Surrogate-model predictions

surrogate DFT-HSE06 gives Y on La's site next to interstitial Ni in hexagonal La2O3 (P-3m1) (remark: shallow levels aren't counted) a transition level above valence band (+1/0) of 2.91 eV.
surrogate DFT-HSE06 gives the Feᵢ-Ge_Zr complex in monoclinic ZrO₂ (#14) (remark: shallow levels aren't counted) a transition level above valence band (+3/+2) of 1.63 eV.
estimated DFT-HSE06 gives Sn on Al's site next to interstitial F in θ-Al2O3 (C2/m) (remark: shallow levels aren't counted) a transition level above valence band (0/-2) of 5.57 eV.
ML-estimated DFT-HSE06 gives the Sn_Zn-Nb_Zn complex in wurtzite ZnO (#186) (remark: shallow levels aren't counted) a transition level above valence band (+4/+3) of 1.12 eV.
ML-DFT-HSE06 predicts that As on Ga's site next to In on Ga's site in β-Ga2O3 (C2/m) (remark: shallow levels aren't counted) has a transition level above valence band (+2/0) of 2.89 eV.
ML-estimated DFT-HSE06 gives Ge on B's site next to Mo on B's site in h-BN (P63/mmc) (remark: shallow levels aren't counted) a transition level above valence band (+1/0) of 2.44 eV.
estimated DFT-HSE06 predicts that the Zr_Ga-As_N complex in hexagonal GaN (remark: shallow levels aren't counted) has a transition level above valence band (+2/+1) of 0.03 eV.
surrogate DFT-HSE06 gives the W_Si-Se_Si complex in 4H-SiC (remark: shallow levels aren't counted) a transition level above valence band (+2/+1) of 1.65 eV.
ML-estimated DFT-HSE06 predicts that the S_O-In_Hf complex in ferroelectric orthorhombic HfO₂ (remark: shallow levels aren't counted) has a transition level above valence band (-1/-2) of 5.89 eV.
ML-DFT-HSE06 predicts that C on Si's site next to interstitial C in α-quartz SiO2 (P3221) (remark: shallow levels aren't counted) has a transition level above valence band (+2/+1) of 2.42 eV.
surrogate DFT-HSE06 gives the Se_O-Cl_O complex in anatase (TiO₂) (remark: shallow levels aren't counted) a transition level above valence band (+7/+5) of 1.19 eV.
surrogate DFT-HSE06 gives the Ti_C-Be_C complex in cubic diamond (C) (remark: shallow levels aren't counted) a transition level above valence band (-1/-2) of 4.83 eV.
ML-DFT-HSE06 predicts that Be on Si's site next to Ti on Si's site in β-Si3N4 (P63/m) (remark: shallow levels aren't counted) has a transition level above valence band (0/-1) of 0.78 eV.
estimated DFT-HSE06 predicts that Ag on Si's site next to interstitial vanadium (V, which isn't a vacancy) in diamond cubic Si (Fd-3m) (remark: shallow levels aren't counted) has a transition level above valence band (+1/0) of 0.3 eV.
ML-DFT-HSE06 gives the Zr_La-Be_La complex in rhombohedral LaAlO₃ (#167) (remark: shallow levels aren't counted) a transition level above valence band (0/-1) of 4.92 eV.
surrogate DFT-HSE06 predicts that the W_Zn-P_Ga complex in InGaZnO₄ (#10) (an ordered alloy) (remark: shallow levels aren't counted) has a transition level above valence band (+3/+2) of 2.5 eV.
estimated DFT-HSE06 gives W on Sr's site next to a vacancy of Ti in tetragonal SrTiO3 (I4/mcm) (remark: shallow levels aren't counted) a transition level above valence band (+3/0) of 0.93 eV.
ML-DFT-HSE06 predicts that the V_Al-Re_Al complex in wurtzite AlN (#186) (remark: shallow levels aren't counted) has a transition level above valence band (-2/-3) of 4.84 eV.
surrogate DFT-HSE06 gives Mg on Sn's site next to Zn on Sn's site in rutile SnO2 (P42/mnm) (remark: shallow levels aren't counted) a transition level above valence band (+1/0) of 0.26 eV.
ML-predicted DFT-HSE06 gives the Mo_Ge-In_Ge complex in diamond-cubic Ge (#227) (remark: shallow levels aren't counted) a transition level above valence band (+1/0) of 0.61 eV.
estimated DFT-HSE06 gives the Se_As-O_As complex in cubic GaAs (remark: shallow levels aren't counted) a transition level above valence band (+2/0) of 0.54 eV.
estimated DFT-HSE06 predicts that the Coᵢ-Ti_Ca complex in alpha-CaF₂ (remark: shallow levels aren't counted) has a transition level above valence band (-1/-2) of 9.29 eV.
ML-DFT-HSE06 gives the Zr_In-W_In complex in zincblende InP (remark: shallow levels aren't counted) a transition level above valence band (+3/+2) of 0.33 eV.